# Estimates from a network trained on simulations for materials that may not exist (not calculations)

[ML-r²SCAN with HSE06 band edges] LaPt5 on GaN(0001) (remark: this method failed a lab check): n-type Schottky barrier height = 1.27 eV
[ML-r²SCAN+rVV10] glassy AlHfZrSiOx (Al:Hf:Zr:Si = 40:37:14:9) (remark: a learned potential made the glass): mass density ρ_m = 6.09 g/cc